About these data: all values are estimated by a machine-learned model of the named method and are neither calculated nor measured. Some random noise has been added.

This section concerns a pair made of silver at an interstitial site and zirconium at an interstitial site (Agᵢ–Zrᵢ) in Ge, whose E_b for neutral pair from neutral constituents (positive = bound) in ML-HSE06 is 1.17 eV.
ML-HSE06 puts the attachment energy (one extra neutral interstitial joining a neutral cluster, positive if bound) for the Zr interstitial attached to the GeV cluster in diamond cubic Si (Fd3̄m, #227) at 3.63 eV.
The relaxed separation work (lower of the values for leaving the impurity on the film or on the substrate) obtained with ML-r2SCAN for the Au(111)/Mo-terminated Mo$_{3}$Si(001) stack with N at a dose of 5.6e14 cm^-2 between the layers (remark: not checked against measurements) is 1.2 J/m^2.
System: a vacancy decorated with one S and two Sn on adjacent substitutional sites in diamond-cubic Ge (Fd-3m); functional: ML-HSE06; total binding energy (neutral cluster relative to all its separate neutral parts, positive if bound): 3.4 eV.
In the case of a nearest-neighbor Te(O)–Fe(i) pair in hexagonal La2O3 (#164), the Eb (positive if bound) for neutral pair from neutral constituents from ML-HSE06 is 0.5 eV.
According to ML-HSE06, the total vacancy-dopant binding energy for a dopant-vacancy complex of composition P2Ga2V in diamond-cubic Ge (Fd-3m) (remark: all defects neutral) equals about 3.70 eV.
In the case of an overlayer of Ag(111) on Ti-terminated Ti$_{5}$Si$_{3}$(10$\bar{1}$1) with O at a coverage of 0.18 ML at the buried interface (remark: not checked against measurements), the work of separation (relaxed separated slabs minus the joined interface, per unit area, with the impurity on its preferred side) from ML-r2SCAN is 1.4 J/m^2.
In the case of interstitial Ag at the interface between Bi (arsenic type) and Si(111) (remark: an idealized interface), the solute segregation energy (energy with the dopant at its preferred interface site less that with it in the semiconductor) from ML-r2SCAN is -2.52 eV.
System: the F_i defect bound to a vacancy whose nearest neighbours include one In in diamond cubic Si; functional: ML-HSE06; interstitial detachment energy (cost of moving the added interstitial far from the cluster, all species neutral): 2.4 eV.
The ML-r2SCAN data give the work of adhesion (energy per area to part the interface into relaxed surfaces, leaving the impurity where the energy is lower) for an interface holding 0.88 ML of B between Pt(111) and Al$_{2}$SiO$_{5}$(001) (remark: not checked against measurements) as 1.1 J/m^2.
Turning to an overlayer of In(101) on MgF$_{2}$(110) with 7.1e14 S atoms per square centimetre at the buried interface (remark: not checked against measurements), the ML-r2SCAN work of adhesion (energy per area to part the interface into relaxed surfaces, leaving the impurity where the energy is lower) amounts to about 0.4 J/m^2.
In ML-r2SCAN, the bulk-to-interface transfer energy (dopant energy at the best interface site minus that in the semiconductor) associated with a-Si$_{0.9}$Ge$_{0.1}$O$_{2}$ on Si(001) with the Mg_Si substitutional defect at the interface (remark: an idealized interface; a learned potential made the glass) is -2.4 eV.
If you need the interfacial work of separation (both surfaces relaxed, impurity retained by the one that binds it more strongly) for a film of Bi(0001) on PtSi(111) with S at 3.8 atoms per nm² at the interface (remark: not checked against measurements), ML-r2SCAN gives 0.2 J/m^2.
Estimated binding energy (positive if they attract) (between neutral defects) for Fe on Zn's site next to interstitial Zr in ZnTe (F-43m) (ML-HSE06): 2.4 eV.
Our ML-r2SCAN estimate of the energy of segregation (dopant at the optimal interface site minus dopant in the semiconductor) for an interstitial vanadium atom at the buried interface of HfZn$_{2}$-covered Si(110) (remark: an idealized interface) is -3.33 eV.
In the case of diamond cubic Si (Fd-3m, no. 227) containing the Ni_i defect attached to the AlV cluster (remark: all defects neutral), the interstitial-to-cluster binding energy from ML-HSE06 is about 3.1 eV.
In ML-HSE06, the E_bind (neutral defects, > 0 is attractive) associated with the (O_{i} + C_{O}) complex in monoclinic Ga2O3 is 2.5 eV.
[ML-r2SCAN+rVV10] The film-substrate work of separation (including relaxation, with the impurity remaining on the surface where it is more stable) for an interface holding 4.8e14 atoms/cm² of C between NiAl(110) and Sc-terminated ScB$_{2}$(11$\bar{2}$1) (remark: this method has passed no lab check, and failed one on pairs that react) is 2.6 J/m^2.
